Properties predicted by machine learning for materials that may not exist (not calculations).

We ran ML-r2SCAN on KSc(SO4)2 (space group P-3m1, No. 164) and found that its effective mass of electrons is 1.46 m_0.
We ran ML-r2SCAN on Np2CrIn2S6 (space group C2/m, No. 12) and found that its effective mass of electrons is 3.4 m_0.
When Zr7TiO16 (space group Imm2, No. 44) is calculated with ML-r2SCAN+U, the effective mass of electrons is 8.5 m_0.
When Mg3Os2O8 (space group C2/m) is calculated with ML-r2SCAN, the effective mass of electrons is 5.0 m_0.
When Si12H8F2OS (space group P1, No. 1) is calculated with ML-r2SCAN+rVV10, the effective mass of electrons is 0.95 m_0.
When Rb2AlOHF5 (space group P2_1/m, No. 11) is calculated with ML-r2SCAN+rVV10, the effective mass of electrons is 9.4 m_0.
When KTiI3 (space group C2/c, No. 15) is calculated with ML-r2SCAN+U+rVV10, the effective mass of electrons is 8.5 m_0.
We ran ML-r2SCAN+rVV10 on CsRbRe2Cl8 (space group Ama2) and found that its effective mass of electrons is 29 m_0.